Estimated by a model fitted to DFT

Q: What does ML-predicted HSE06 give for Te(i)(0) in quartz-type GeO2?
A: The migration energy is 0.87 eV.

Task: estimate the ML-predicted HSE06 result for the Te_As-O_i pair in zinc-blende GaAs.
Answer: binding energy when E_F lies at the valence band's top 0.05 eV

Q: What does ML-predicted HSE06 give for the 1NN complex of interstitial Be with B occupying one Ge site in germanium?
A: The binding energy with the Fermi level at mid-gap is 0.78 eV.

Task: estimate the ML-HSE06 result for a nearest-neighbor pair of Na replacing an In atom and an As atom occupying an In site in bixbyite In2O3.
Answer: binding energy at E_F = the host's own trapped hole's level 0.71 eV

Task: estimate the surrogate HSE06 result for a complex of magnesium at a tungsten site and a H_i interstitial in 2H-WS2 (remark: shallow levels aren't counted).
Answer: transition level below conduction band (0/-1) 1.37 eV

Q: What does surrogate r2SCAN give for Ni atom at an interstitial site in the +1 charge state in CaF2 [Fm-3m] (fluorite-type)?
A: The activation energy for migration is 1.65 eV.

Q: What does ML-estimated HSE06 give for a nitrogen atom occupying a carbon site paired with an O_C substitution in diamond?
A: The energy lowering upon pairing, N_C(+1) + O_C(0) → N_C–O_C(+1) is 2.51 eV.

Q: What does estimated r2SCAN give for Hf(i) with charge +4 in bixbyite Y2O3?
A: The hopping barrier for long-range diffusion is 2 eV.

Q: What does ML-estimated HSE06 give for the Ga_Si-Se_Si complex in zinc-blende SiGe [F-43m] (an ordered alloy)?
A: The binding energy of the complex formed via Ga_Si(-1) + Se_Si(0) → Ga_Si–Se_Si(-1) is 0.11 eV.

Q: What does surrogate HSE06 give for W replacing a Zr atom beside Al replacing a Zr atom in monoclinic ZrO2?
A: The binding energy in the neutral charge state is 3 eV.

Task: estimate the estimated hybrid DFT (HSE06) result for vanadium in an interstitial position adjacent to a substitutional Ge impurity at the Si site in 4H-SiC (remark: shallow levels aren't counted).
Answer: (0/-1) defect level above the top of the valence band 3.05 eV

Task: estimate the surrogate HSE06 result for a complex of the vanadium interstitial and the lithium interstitial in IGZO (InGaZnO4) [P2/m] (chemically ordered alloy).
Answer: binding energy (positive if they attract) (Fermi level at the valence band's top) -0.83 eV

Q: What does surrogate HSE06 give for Mg occupying one Be site in the first coordination shell of the Mg_Be substitutional defect in wurtzite BeO?
A: The pair binding energy (Mg_Be(0) + Mg_Be(+1) → Mg_Be–Mg_Be(+1)) is 0.22 eV.

Task: estimate the surrogate HSE06 result for manganese substituting for gallium beside a Ge_Ga substitution in alpha-GaN.
Answer: complex binding energy for total charge +1 0.09 eV

Q: What does surrogate HSE06 give for the Hf_Si-K_Si pair in α-quartz SiO2 (remark: shallow levels aren't counted)?
A: The transition level above valence band (-1/-2) is 3.68 eV.

Task: estimate the ML-estimated r2SCAN result for the Ca interstitial, q = +2 in cubic BN.
Answer: migration energy 2 eV